Compound & Symmetry & Case & Method & Remark & Result \\
\hline
Al$_{0.375}$Ga$_{0.625}$As$_{0.1875}$Sb$_{0.8125}$/In$_{0.1875}$Al$_{0.8125}$As$_{0.125}$Sb$_{0.875}$ heterojunction on GaSb(001) & - & - & ML-HSE06 + SOC & this method failed a lab check & valence band offset E$_v$(Al$_{0.375}$Ga$_{0.625}$As$_{0.1875}$Sb$_{0.8125}$) − E$_v$(In$_{0.1875}$Al$_{0.8125}$As$_{0.125}$Sb$_{0.875}$) 0.17 eV \\
scandium molybdenum nitride ScMoN$_3$ & R3c, No. 161 & (11-20) surface plane & ML-r2SCAN & - & ionization potential 6.02 eV \\